Estimated by a model fitted to DFT

{"formula": "RbI (100)/Li2Se (111)", "xc": "surrogate r2SCAN+rVV10", "work of separation [J/m²]": 0.24}
{"formula": "ZrSi2 (010)/Ta3Al2C (100)", "xc": "surrogate r2SCAN+rVV10", "work of separation [J/m²]": 4.26}
{"formula": "F-43m CuI(100) on I-42d AgGaS2(101)", "xc": "surrogate r2SCAN+rVV10", "work of separation [J/m²]": 0.48}
{"formula": "NbTe4 (111)/ThN (111)", "xc": "surrogate r2SCAN+rVV10", "work of separation [J/m²]": 2.28}
{"formula": "TiTc (111)/ScRh3 (110)", "xc": "surrogate r2SCAN+rVV10", "work of separation [J/m²]": 5.25}
{"formula": "Im-3m Mo(110) on I41/a CaMoO4(001)", "xc": "surrogate r2SCAN+rVV10", "remark": "this method failed a lab check: work of separation", "work of separation [J/m²]": 1.72}
{"formula": "Au (111)/Ta-terminated Ta2B (001) interface", "xc": "surrogate r2SCAN+rVV10", "remark": "this method has passed no lab check, and failed one on pairs that react", "work of separation [J/m²]": 4.06}
{"formula": "P-3m1 Sb2Te(0001) on P6/mmm YCu5(0001)", "xc": "surrogate r2SCAN+rVV10", "work of separation [J/m²]": 1.48}
{"formula": "Sn (100)/PdCoO2 (01−11) interface", "xc": "surrogate r2SCAN+rVV10", "remark": "this method has passed no lab check, and failed one on pairs that react", "work of separation [J/m²]": 1.99}
{"formula": "Au (111)/TaSb2 (20-1)", "xc": "surrogate r2SCAN+rVV10", "work of separation [J/m²]": 1.6}
{"formula": "Pd16S7 (110)/Ni3Ge (110)", "xc": "surrogate r2SCAN+rVV10", "work of separation [J/m²]": 3.68}
{"formula": "Mn2Au (001)/Ti3B4 (001)", "xc": "surrogate r2SCAN+rVV10", "work of separation [J/m²]": 3.35}
{"formula": "NdCd (110)/Ta (110)", "xc": "surrogate r2SCAN+rVV10", "work of separation [J/m²]": 2.92}
{"formula": "TiO2 (101) [I4_1/amd]/HfSe3 (10-1)", "xc": "surrogate r2SCAN+rVV10", "work of separation [J/m²]": 0.69}
{"formula": "I4/mcm V5Si3(110) on P3121 GaPO4(10-12)", "xc": "surrogate r2SCAN+rVV10", "remark": "this method failed a lab check: work of separation", "work of separation [J/m²]": 2.71}
{"formula": "P-3m1 CaZn2P2(10-11) on R-3c NaNO3(11-20)", "xc": "surrogate r2SCAN+rVV10", "work of separation [J/m²]": 0.64}
{"formula": "Bi (01-12)/CoSn (10-10)", "xc": "surrogate r2SCAN+rVV10", "work of separation [J/m²]": 1.53}
{"formula": "VRh3 (100)/Hf3Ge (110)", "xc": "surrogate r2SCAN+rVV10", "work of separation [J/m²]": 5.61}
{"formula": "Ni3Se2 (01-12)/LaPb3 (100)", "xc": "surrogate r2SCAN+rVV10", "work of separation [J/m²]": 1.11}
{"formula": "V2AlC (0001)/TaS2 (0001)", "xc": "surrogate r2SCAN+rVV10", "work of separation [J/m²]": 3.23}
{"formula": "Pm-3m NdHg(111) on C2/m TaAs2(20-1)", "xc": "surrogate r2SCAN+rVV10", "work of separation [J/m²]": 2.21}
{"formula": "Fd-3m HfW2(110) on P-421c Pd4Se(100)", "xc": "surrogate r2SCAN+rVV10", "work of separation [J/m²]": 5.13}
{"formula": "NaRhO2 (10-14)/ZnF2 (100)", "xc": "surrogate r2SCAN+rVV10", "work of separation [J/m²]": 1.05}
{"formula": "P-3m1 CaI2(0001) on P-3m1 Mg3Nb6O11(0001)", "xc": "surrogate r2SCAN+rVV10", "work of separation [J/m²]": 0.4}
{"formula": "BaSe3 (100)/CaAgAs (10-10)", "xc": "surrogate r2SCAN+rVV10", "work of separation [J/m²]": 1.49}
{"formula": "P42/mnm MgH2(110) on I-42m Cu2CdSnTe4(001)", "xc": "surrogate r2SCAN+rVV10", "work of separation [J/m²]": 0.61}
{"formula": "SrGa4 (112)/Sr2TiO4 (001)", "xc": "surrogate r2SCAN+rVV10", "remark": "this method failed a lab check: work of separation", "work of separation [J/m²]": 0.72}
{"formula": "TiCoSb (100)/ZnGa2O4 (100)", "xc": "surrogate r2SCAN+rVV10", "work of separation [J/m²]": 2.75}
{"formula": "Rh (111)/N-terminated Ta2N (11−21) interface", "xc": "surrogate r2SCAN+rVV10", "remark": "this method has passed no lab check, and failed one on pairs that react", "work of separation [J/m²]": 3.52}
{"formula": "FeB (110)/CoAl (100)", "xc": "surrogate r2SCAN+rVV10", "work of separation [J/m²]": 4.82}
{"formula": "TaTe4 (100)/Zr2Si (001)", "xc": "surrogate r2SCAN+rVV10", "work of separation [J/m²]": 2.93}
{"formula": "Ca(111) on BaF2(111) (fluorite structure)", "xc": "surrogate r2SCAN+rVV10", "remark": "this method failed a lab check: a work of adhesion's change between two substrates", "work of separation [J/m²]": 0.5}